{"formula": "Ni8Cu3Ga4Sn2Si2(10-14) surface", "sg": "R-3m", "xc": "ML-DFT-r2SCAN", "r2SCAN-calculated hydrogen adsorption energy ΔE_H [eV]": -0.46}
{"formula": "MnCo5Ti4", "sg": "P4/mmm", "case": "(110) surface", "xc": "ML-DFT-r2SCAN", "r2SCAN-calculated nitrogen adsorption energy ΔE_N [eV]": -2.38}
{"formula": "V7B(112) surface", "sg": "I4/mmm", "xc": "ML-RPBE", "E_ads(H) from RPBE [eV]": -0.94}
{"formula": "AgAcMgSiS4(010) surface", "sg": "Pc", "xc": "ML-RPBE", "NH adsorption energy using the revised PBE functional of Hammer, Hansen and Nørskov [eV]": 0.64}
{"formula": "Ca3Te4(100) surface", "sg": "C2/m", "xc": "ML-DFT-r2SCAN", "r2SCAN-calculated chlorine adsorption energy ΔE_Cl [eV]": -0.62}
{"formula": "KNa2In3Ge3Se12(101) surface", "sg": "P4/mmm", "xc": "an ML model of the study of adsorption in HSE06 (starting from r2SCAN+rVV10's structures)", "ΔE_ads(CO) at the HSE06 level [eV]": -0.24}
{"formula": "NbCoIn6(201) surface", "sg": "P4/mmm", "xc": "ML-DFT-r2SCAN", "r2SCAN-calculated oxygen adsorption energy ΔE_O [eV]": -1.05}
{"formula": "Mn2Ir3(0001) surface", "sg": "R-3m", "xc": "ML-DFT-r2SCAN", "r2SCAN-calculated oxygen adsorption energy ΔE_O [eV]": 0.59}
{"formula": "HfTaP2(011) surface", "sg": "Imm2", "xc": "ML-RPBE", "E_ads(C) from RPBE [eV]": 1.90}
{"formula": "Ge3Ga7(104) surface", "sg": "I4/mmm", "xc": "ML-RPBE", "E_ads(N) from RPBE [eV]": 0.67}
{"formula": "titanium diselenide(100) surface", "sg": "Fd-3m", "xc": "an ML model of the study of adsorption in HSE06+D4 (starting from r2SCAN's structures)", "energy of adsorption of H2O from the D4-corrected HSE06 hybrid functional [eV]": -0.75}
{"formula": "Sc2InNi3(100) surface", "sg": "Pbcn", "xc": "ML-DFT-r2SCAN", "r2SCAN-calculated nitrogen adsorption energy ΔE_N [eV]": -1.55}
{"formula": "Y4Se3Li", "sg": "R-3m", "case": "(01-18) surface", "xc": "ML-RPBE", "E_ads(H) from RPBE [eV]": -0.55}
{"formula": "PtHf2S5(110) surface", "sg": "Cmcm", "xc": "an ML model of the study of adsorption in HSE06 (starting from r2SCAN's structures)", "HSE06-calculated oxygen adsorption energy ΔE_O [eV]": 1.26}
{"formula": "Y3InO(110) surface", "sg": "I4/mmm", "xc": "ML-RPBE", "E_ads(S) from RPBE [eV]": -3.46}
{"formula": "ScCa6(201) surface", "sg": "P4/nbm", "xc": "an ML model of the study of adsorption in HSE06+D4 (starting from r2SCAN's structures)", "H* adsorption energy ΔE_ads (hybrid DFT, HSE06+D4) [eV]": -1.05}
{"formula": "Ni3CuPt4", "sg": "Im-3m", "case": "(110) surface", "xc": "ML-DFT-r2SCAN", "ΔE_CH3* (r2SCAN) [eV]": 0.42}
{"formula": "CaHfSb", "sg": "I4/mmm", "case": "(001) surface", "xc": "ML-RPBE", "E_ads(O) from RPBE [eV]": -0.69}
{"formula": "La2MnPd9(001) surface", "sg": "P4/mmm", "xc": "ML-DFT-r2SCAN", "ΔE_OH* (r2SCAN) [eV]": -1.05}
{"formula": "Ba3Co2O6(11-20) surface", "sg": "R-3c", "xc": "an ML model of the study of adsorption in HSE06+D4 (starting from r2SCAN's structures)", "H* adsorption energy ΔE_ads (hybrid DFT, HSE06+D4) [eV]": -1.47}
{"formula": "Sc5Si2Se2(100) surface", "sg": "Cmce", "xc": "ML-RPBE", "E_ads(N) from RPBE [eV]": -1.45}
{"formula": "Hf7BeZn7Te22(0001) surface", "sg": "P-3m1", "xc": "an ML model of the study of adsorption in HSE06 (starting from r2SCAN's structures)", "HSE06-calculated oxygen adsorption energy ΔE_O [eV]": 1.15}
{"formula": "Fe7CoN2(112) surface", "sg": "P-4m2", "xc": "ML-DFT-r2SCAN", "r2SCAN-calculated nitrogen adsorption energy ΔE_N [eV]": -0.97}
{"formula": "Th2ZrO6(100) surface", "sg": "P42/mnm", "xc": "an ML model of the study of adsorption in HSE06 (starting from r2SCAN's structures)", "HSE06-calculated fluorine adsorption energy ΔE_F [eV]": 0.99}
{"formula": "Ag9Cu3B5(10-10) surface", "sg": "P-62m", "xc": "an ML model of the study of adsorption in HSE06 (starting from r2SCAN's structures)", "ΔE_ads(OH) at the HSE06 level [eV]": -0.46}
{"formula": "Sc2RhIn(110) surface", "sg": "Fm-3m", "xc": "an ML model of the study of adsorption in HSE06 (starting from r2SCAN's structures)", "HSE06-calculated oxygen adsorption energy ΔE_O [eV]": -2.52}
{"formula": "LaCuAuIn(110) surface", "sg": "F-43m", "xc": "ML-DFT-r2SCAN", "ΔE_H2O* (r2SCAN) [eV]": -0.78}
{"formula": "Y12Co5Ag", "sg": "Immm", "case": "(103) surface", "xc": "an ML model of the study of adsorption in HSE06 (starting from r2SCAN+rVV10's structures)", "ΔE_ads(CO) at the HSE06 level [eV]": -2.89}
{"formula": "HfPt7(001) surface", "sg": "I4/mmm", "xc": "an ML model of the study of adsorption in HSE06 (starting from r2SCAN's structures)", "ΔE_ads(CO) at the HSE06 level [eV]": -1.60}
{"formula": "NbHfTi2(0001) surface", "sg": "P-3m1", "xc": "ML-RPBE", "E_ads(H) from RPBE [eV]": -0.92}
{"formula": "Ca3Pd2Zn3(101) surface", "sg": "Cccm", "xc": "ML-RPBE", "CO adsorption energy using the revised PBE functional of Hammer, Hansen and Nørskov [eV]": -0.74}
{"formula": "rubidium metasilicate(010) surface", "sg": "Cmcm", "xc": "an ML model of the study of adsorption in HSE06 (starting from r2SCAN's structures)", "ΔE_ads(CH3) at the HSE06 level [eV]": 1.90}